Estimates for ideal, clean interfaces

Q: What does ML-estimated r²SCAN+rVV10 give for a cubic HfB12(100)/hexagonal Mo2GaC(0001) junction?
A: The work of separation is 5.3 J m⁻².

Q: What does ML-estimated r²SCAN+rVV10 give for a cubic ScSb(100)/monoclinic Y2Si2O7(010) junction (remark: this method failed a lab check: work of separation)?
A: The work of separation is 1.2 J m⁻².

Q: What does ML-estimated r²SCAN+rVV10 give for the Ca(001)–BaO-terminated BaTiO3(001) interface (remark: this method failed a lab check: a work of adhesion's change between two substrates)?
A: The work of separation is 0.6 J m⁻².

Q: What does ML-estimated r²SCAN+rVV10 give for I41/amd ThCl4(101) on P63/mmc InSe(0001)?
A: The work of separation is 0.2 J m⁻².

Q: What does ML-estimated r²SCAN+rVV10 give for a TiSi2(010) [Cmcm]/C15 LuIr2(110) junction?
A: The work of separation is 4.9 J m⁻².

Task: estimate the ML-estimated r²SCAN+rVV10 result for a tetragonal Cu2ZnGeS4(001)/cubic AlP(100) junction.
Answer: work of separation 2 J m⁻²

Q: What does ML-estimated r²SCAN+rVV10 give for a cubic LaS(100)/monoclinic Ni3Sn4(001) junction?
A: The work of separation is 1.7 J m⁻².

Task: estimate the ML-estimated r²SCAN+rVV10 result for a cubic Ar(111)/tetragonal PdS(101) junction.
Answer: work of separation 0.2 J m⁻²

Q: What does ML-estimated r²SCAN+rVV10 give for a tetragonal Nd2O2Te(103)/delafossite CuCrO2(1-102) junction?
A: The work of separation is 1.1 J m⁻².

Task: estimate the ML-estimated r²SCAN+rVV10 result for an orthorhombic Ca2SnO4(101)/cubic Rb2O(110) junction.
Answer: work of separation 1.2 J m⁻²

Task: estimate the ML-estimated r²SCAN+rVV10 result for a perovskite CaSnO3(100)/perovskite YScO3(100) junction.
Answer: work of separation 3.4 J m⁻²

Q: What does ML-estimated r²SCAN+rVV10 give for a rock-salt PaAs(100)/cubic SiC2N4(100) junction (remark: this method failed a lab check: work of separation)?
A: The work of separation is 1.8 J m⁻².

Q: What does ML-estimated r²SCAN+rVV10 give for a cubic ScAs(100)/monoclinic Hf2Te(001) junction?
A: The work of separation is 1.2 J m⁻².

Q: What does ML-estimated r²SCAN+rVV10 give for a trigonal TiTe2(0001)/SiO2(100) [I-42d] junction (remark: this method failed a lab check: work of separation)?
A: The work of separation is 0.3 J m⁻².

Task: estimate the ML-estimated r²SCAN+rVV10 result for an orthorhombic IrGe(001)/cubic CaSe(100) junction (remark: this method failed a lab check: work of separation).
Answer: work of separation 0.8 J m⁻²

Task: estimate the ML-estimated r²SCAN+rVV10 result for Pnma SrZrO3(001) on F-43m LiAlSi(110).
Answer: work of separation 1.7 J m⁻²